Estimated by a model fitted to DFT

We ran ML-predicted HSE06 on Au in interstitial configuration with charge +3 in ZrO2 (tetragonal) and found that its diffusion barrier is 2.36 eV.
We ran ML-HSE06 on In on the Si site paired with interstitial Mn in diamond cubic Si (Fd-3m) (remark: shallow levels aren't counted) and found that its +1/0 level relative to the VBM is 0.84 eV.
We ran surrogate HSE06 on the nearest-neighbour configuration of C at an interstitial site and substitutional As on the Si site in α-quartz SiO2 and found that its binding energy with the Fermi level at the valence band's top is -2.06 eV.
We ran ML-estimated HSE06 on the Cu_i defect adjacent to an extra Cu atom between lattice sites in β-Ga2O3 and found that its stabilization energy of the pair in Cu_i(+1) + Cu_i(+2) → Cu_i–Cu_i(+3) is -0.41 eV.
We ran ML-r2SCAN on the Ge_Sn-V_Sn pair [-4] in SnO2 (P42/mnm) (rutile) and found that its migration barrier is 2.47 eV.
When Bi_i in the +3 charge state in diamond is calculated with ML-predicted HSE06, the activation energy for migration is 5.6 eV.
When the B_Hf-Ni_i pair in monoclinic HfO2 (P21/c) is calculated with ML-HSE06 (remark: shallow levels aren't counted), the energy of the +2/+1 transition above the valence band top is 1.59 eV.
We ran surrogate HSE06 on Nb on the La sublattice and interstitial Cl side by side in hexagonal La2O3 (remark: shallow levels aren't counted) and found that its CBM-referenced depth of ε(+3/+1) is 3.06 eV.
We ran surrogate HSE06 on an iron interstitial beside a zirconium atom occupying a molybdenum site in 2H-MoS2 (P63/mmc) and found that its binding energy with the Fermi level at mid-gap is 1.5 eV.
We ran estimated HSE06 on the Ti_Zn-V_Zn pair carrying total charge 0 in wurtzite ZnO and found that its diffusion barrier is 1.53 eV.
When the first-neighbour pair formed by the Zr_Si substitutional defect and an extra Mn atom between lattice sites in beta-Si3N4 is calculated with ML-predicted HSE06 (remark: shallow levels aren't counted), the (-1/-2) level measured from the valence band maximum is 5.13 eV.
We ran ML-HSE06 on Mo at a site normally held by In in the first coordination shell of one Hf atom in place of a host Ga atom in CuAu-I ordered InGaAs2 (an ordered alloy) and found that its binding energy with pair and constituents neutral is 0.09 eV.
When a nearest-neighbor pair of Zn substituting for Ge and P at a Ge site in germanium is calculated with ML-HSE06, the complex binding energy, P_Ge(+1) + Zn_Ge(-2) → P_Ge–Zn_Ge(-1) is 0.9 eV.
We ran ML-estimated HSE06 on interstitial N as a nearest neighbour of the Cu interstitial in rock-salt MgO and found that its stabilization energy of the pair in Cu_i(+1) + N_i(0) → Cu_i–N_i(+1) is 1.01 eV.
We ran surrogate HSE06 on Br_int in charge state +1 in CaF2 (Fm-3m) (fluorite-type) and found that its migration barrier is 1.18 eV.
We ran ML-predicted HSE06 on K at an interstitial site and interstitial C side by side in 4H-SiC (P63mc) and found that its pair binding energy for a Fermi level at the conduction band's bottom is 2.01 eV.
We ran ML-estimated HSE06 on a Sr_Zn substitution beside Ag in place of one Zn atom in InGaZnO4 (P2/m) (an ordered alloy) and found that its binding energy of the complex formed via Ag_Zn(0) + Sr_Zn(0) → Ag_Zn–Sr_Zn(0) is 0.12 eV.
When Cd on Hf's site next to Fe on Zr's site in HfZrO4 (Pc) (an ordered alloy) is calculated with ML-predicted HSE06 (remark: shallow levels aren't counted), the transition level above valence band (-4/-5) is 5.49 eV.
When Si migration by the interstitial mechanism in LaAlO3 (R-3c) (rhombohedral, charge +4) is calculated with ML-estimated HSE06, the migration barrier is 2.39 eV.
When an extra F atom between lattice sites and a single Ta atom replacing Cd side by side in sphalerite-type CdTe is calculated with estimated HSE06, the binding energy with the Fermi level at the conduction band's bottom is 0.45 eV.
When I migration by the interstitial mechanism in Al2O3 (R-3c) (corundum, charge +1) is calculated with ML-HSE06, the kinetic barrier to long-range diffusion is 1.64 eV.
We ran ML-HSE06 on a complex of an O_P substitution and a Na atom at an interstitial site in zinc-blende GaP and found that its reaction energy gain for O_P(-1) + Na_i(+1) → O_P–Na_i(0) is 1.05 eV.
When the 0 state of the interstitial As atom in ZnS (F-43m) (zinc-blende) is calculated with surrogate HSE06, the hopping barrier for long-range diffusion is 0.71 eV.
We ran ML-r²SCAN on interstitial vanadium diffusion in zinc-blende GaAs (triply positive) and found that its migration barrier is 1.28 eV.
When the Sn_Si-Be_i pair in zinc-blende SiGe (an ordered alloy) is calculated with ML-HSE06, the binding energy with the Fermi level at the conduction band's bottom is 0.19 eV.
We ran ML-HSE06 on the Mn_Al-W_Al complex in wurtzite AlN (P63mc) and found that its binding energy of the complex formed via Mn_Al(-1) + W_Al(0) → Mn_Al–W_Al(-1) is 0.47 eV.
We ran ML-r2SCAN on the interstitial Be atom with charge +2 in ZnSe (zinc-blende) and found that its kinetic barrier to long-range diffusion is 0.72 eV.
We ran ML-HSE06 on the Al_Ge-Si_Ge pair in α-quartz GeO2 (P3121) and found that its binding energy (positive if they attract) (Al_Ge(-1) + Si_Ge(0) → Al_Ge–Si_Ge(-1)) is -0.02 eV.
We ran ML-estimated HSE06 on the Ba_W-Ga_W pair in bulk 2H-WSe2 and found that its pair binding energy (Ba_W(-1) + Ga_W(-1) → Ba_W–Ga_W(-2)) is 0.98 eV.
When the F_O-Ga_O complex in zircon, ZrSiO4 is calculated with ML-estimated HSE06, the binding energy of the complex formed via F_O(+1) + Ga_O(-1) → F_O–Ga_O(0) is 1 eV.
When vacancy-mediated N_Au (V_Au partner) in fcc Au is calculated with estimated r2SCAN, the migration barrier is 0.57 eV.
When Sb(i) with charge +3 in garnet Y3Al5O12 is calculated with estimated HSE06, the long-range migration barrier is 1.48 eV.